Crystal; Space group; System; Method; Remark; Result
BaZrO3/PbSnO3 heterojunction on KTaO3(001); -; -; an ML model of a dielectric-dependent hybrid + SOC; this method failed a lab check; VBO (BaZrO3 − PbSnO3) -0.77 eV
TiTaTe3 (titanium tantalum telluride); No. 11; neutral missing Ti atom, Ti-rich; ML-r2SCAN+rVV10; -; formation energy E_f 1.60 eV
Ag(001) on BaWO4(101) (scheelite structure); -; -; ML-r2SCAN+rVV10 with HSE06 band edges; -; Schottky barrier Φ_n 2.66 eV
Tl6Ir3Rh3ICl23; No. 2; -; ML-r2SCAN+rVV10; without LO-TO splitting; highest phonon wavenumber at q = 0 (without LO–TO splitting) 360 cm-1
Cu3Ga2AlO6 (copper gallium aluminum oxide); No. 193; -; ML-r2SCAN+U; -; effective mass (holes) 3.23 mₑ
WO3(010) (monoclinic tungsten trioxide type) covered by Ni(111); -; -; ML-r2SCAN+rVV10 with HSE06 band edges; -; Schottky barrier Φ_n -0.02 eV
Sc3Ir intermetallic; No. 63; -; ML-r2SCAN meta-GGA; -; predicted energy gap 0.00 eV
non-crystalline YZrON (31 at.% Y, 11.5 at.% Zr, 34 at.% O and 23.6 at.% N); -; -; ML-r2SCAN+rVV10; a learned potential made the glass; mass density (ρ) 5.16 g/cm^3
NaSrFe4F16 (sodium strontium iron fluoride); No. 83; -; ML-HSE06 hybrid DFT; -; electronic part of the relative permittivity (ε_el) 2.55
Cu3Ag; P-3m1; (0001) surface; ML-r2SCAN meta-GGA; -; work function 4.43 eV
a-Ho0.9Sc0.1O1.5/GaN; -; -; ML-r2SCAN with hybrid band edges; "a learned potential made the glass; this method failed a lab check; 4f levels left out"; ΔE_c (barrier for electrons) 1.31 eV
HfBe7Sn7Ge14Te29S; No. 2; (103) facet; ML-r2SCAN meta-GGA; -; surface energy γ 0.25 J m⁻²
non-crystalline zirconium bismuth titanium oxide (Zr0.45Bi0.42Ti0.13O1.79); -; -; ML-r2SCAN with HSE06's shift; "a learned potential made the glass; this method failed a lab check"; predicted optical band gap E_g from the Tauc plot 3.68 eV
Ir2Si on AlN(000-1); -; -; ML-r2SCAN with HSE06 band edges; this method failed a lab check; Schottky barrier Φ_n 2.15 eV
Nb5Te4 contact on 4H-SiC(0001); -; -; ML-r2SCAN meta-GGA; -; interface energy per unit area 1.77 J m⁻²
MgWO4(010) (wolframite type) covered by Bi(0001); -; -; ML-r2SCAN+rVV10 with HSE06 band edges; -; Schottky barrier Φ_n 1.09 eV
β-Al0.75In0.5Ga0.75O3/β-Al0.5Ga1.5O3 on β-Al0.25In0.25Ga1.5O3(010); -; -; an ML model of a dielectric-dependent hybrid + SOC; this method failed a lab check; CBO (β-Al0.5Ga1.5O3 − β-Al0.75In0.5Ga0.75O3) 0.45 eV
Co3IrSi8 (cobalt iridium silicide); No. 221; (Co_Ir + Ir_Co) defect complex, charge: 0; ML-r2SCAN meta-GGA; -; antisite pair formation energy (nearby sites) -0.08 eV
W2MoCl6 (tungsten molybdenum chloride); No. 64; Ni interstitial defect; an ML model of the study of a defect (r2SCAN+rVV10, against HSE06's band edges); further charges may be stable; mid-gap defect formation energy in the most favourable chemical-potential limit 1.89 eV
amorphous Sb54Ge20Se26; -; -; ML-r2SCAN+rVV10; a learned potential made the glass; mass density (ρ) 5.62 g/cm^3
Ru3Ta on amorphous HfSiO4; -; -; ML-r2SCAN meta-GGA; "a learned potential made the glass; this method failed a lab check"; effective work function 4.44 eV
PtCu5Ga2 intermetallic; No. 55; -; ML-r2SCAN meta-GGA; -; predicted energy gap 0.00 eV
Rh; Fm-3m; dilute Hf solute; ML-r2SCAN meta-GGA; -; heat of solution with respect to the pure elemental solute -2.62 eV
Pnma InSbS3(001) on Fd-3m Ca2Ta2O7(100); -; -; ML-r2SCAN+rVV10 with HSE06 band edges; -; VBO (InSbS3 − Ca2Ta2O7) 0.05 eV
Zr5Pt3 intermetallic; No. 193; (0001) facet; ML-r2SCAN meta-GGA; -; work function 3.50 eV
La3YAs4 (lanthanum yttrium arsenide); No. 65; -; ML-r2SCAN+rVV10; -; G 47.1 GPa
RuMo2Al2 intermetallic; No. 127; (310) facet; ML-r2SCAN meta-GGA; -; work function 4.50 eV
Mg3Sr2Ta4O15; P-1; (01-1) surface; ML-r2SCAN meta-GGA; -; IP 6.43 eV
Sr5Rh4Zn intermetallic; No. 160; -; ML-r2SCAN meta-GGA; -; predicted energy gap 0.00 eV
InAs(100) [F-43m] with a PbI2(0001) [P63mc] overlayer; -; -; ML-r2SCAN+rVV10 with HSE06 band edges; -; VBO (PbI2 − InAs) -2.11 eV
InN(10-10) [P63mc] with a CuBr(110) [F-43m] overlayer; -; -; ML-r2SCAN+rVV10 with HSE06 band edges; -; VBO (CuBr − InN) 0.51 eV
Ba0.5Pb0.5Zr0.5Sn0.5O3/CaHfO3 on Ba0.5Sr0.5Zr0.25Hf0.75O3(001); -; -; an ML model of a dielectric-dependent hybrid + SOC; this method failed a lab check; VBO (Ba0.5Pb0.5Zr0.5Sn0.5O3 − CaHfO3) 0.50 eV